Estimated by a model fitted to DFT

monoclinic HfO<sub>2</sub> [P2<sub>1</sub>/c], complex formed by carbon substituting for hafnium and barium substituting for hafnium (C<sub>Hf</sub>–Ba<sub>Hf</sub>) by ML-predicted hybrid DFT (HSE06) (remark: shallow levels aren't counted) => (+/0) thermodynamic transition level above the valence band edge 0.59 eV
C [Fd-3m], v<sub>C</sub>-mediated Re<sub>C</sub> diffusion, diamond-cubic, net charge 0 by ML-estimated hybrid DFT (HSE06) => migration barrier 8.29 eV
4H-SiC [P63mc], Al on Si's site next to Al on Si's site by surrogate hybrid DFT (HSE06) => binding energy E<sub>b</sub> (positive if bound) for p-type limit, E<sub>F</sub> = E<sub>v</sub> 0.23 eV
2H-MoS2 [P63/mmc], Sc on Mo's site next to interstitial Cl by surrogate hybrid DFT (HSE06) => binding energy E<sub>b</sub> (positive if bound) for (Sc<sub>Mo</sub>-Cl<sub>i</sub>)′ formed from Sc<sub>Mo</sub>′′ + Cl<sub>i</sub><sup>•</sup> 1.51 eV
Si<sub>3</sub>N<sub>4</sub> [P6<sub>3</sub>/m], Pd<sub>i</sub> migration, β-phase, doubly positive by estimated hybrid DFT (HSE06) => migration barrier 0.41 eV
Si, interstitial vanadium diffusion, singly positive by surrogate hybrid DFT (HSE06) => migration barrier 1.24 eV
bixbyite In<sub>2</sub>O<sub>3</sub> [Ia-3], complex formed by interstitial chlorine and zinc substituting for indium (Cl<sub>i</sub>–Zn<sub>In</sub>) by ML-estimated hybrid DFT (HSE06) => binding energy E<sub>b</sub> (positive if bound) for (Zn<sub>In</sub>-Cl<sub>i</sub>)<sup>•</sup> formed from Zn<sub>In</sub><sup>×</sup> + Cl<sub>i</sub><sup>•</sup> 0.62 eV
θ-Al<sub>2</sub>O<sub>3</sub> [C2/m], complex formed by phosphorus substituting for oxygen and phosphorus substituting for aluminum (P<sub>O</sub>–P<sub>Al</sub>) by surrogate hybrid DFT (HSE06) (remark: shallow levels aren't counted) => (5+/3+) thermodynamic transition level above the valence band edge 0.63 eV
ZnO, Cr<sub>i</sub> migration, doubly positive by ML-predicted DFT (r2SCAN) => migration barrier 0.97 eV
hexagonal La2O3 [P-3m1], W on La's site next to a vacancy of O by estimated hybrid DFT (HSE06) => binding energy E<sub>b</sub> (positive if bound) for (W<sub>La</sub>-v<sub>O</sub>)′′′′ formed from W<sub>La</sub>′′′ + v<sub>O</sub>′ 1.24 eV
Ge, complex formed by interstitial iron and a vacancy (Fe<sub>i</sub>–v<sub>Ge</sub>) by estimated hybrid DFT (HSE06) (remark: shallow levels aren't counted) => (−/2−) thermodynamic transition level above the valence band edge 0.51 eV
GaSb [F-43m], Ca migration by the vacancy mechanism, zinc-blende, on Ga's site, paired with a vacancy of Ga, charge +2 by ML-estimated DFT (r2SCAN) => migration barrier 1.8 eV